ML-r²SCAN gives N4Co [Ibam] a spin polarisation of current of 40 %.